monoclinic HgSI (C2/m) by ML-r2SCAN+rVV10 => volume 31.6 Å³ per atom